Calculated results with some random noise added

monoclinic HfO2 [P21/c], single Sn atom replacing Hf and one Nb atom in place of a host Hf atom side by side | approximate HSE06 | 0/-2 level below the conduction band minimum 1.06 eV
silicon, nearest-neighbor pair of a Ni interstitial and a P atom occupying a Si site | approximate HSE06 | reaction energy gain for P_Si(+1) + Ni_i(0) + e⁻ → P_Si–Ni_i(0) 0.21 eV
alpha-quartz SiO2 [P3221], substitutional germanium on the silicon sublattice paired with tin substituting for silicon | approximate HSE06 (remark: the host may rearrange around Ge_Si–Sn_Si(-2); a lower state of Ge_Si–Sn_Si(-2) may be missing) | defect-pair binding energy for Ge_Si(-1) + Sn_Si(-1) → Ge_Si–Sn_Si(-2) 1.14 eV
monoclinic Ga2O3, substitutional Ca on the Ga site in the first coordination shell of a single Fe atom replacing Ga | approximate HSE06 | (0/-1) level measured from the valence band maximum 1.19 eV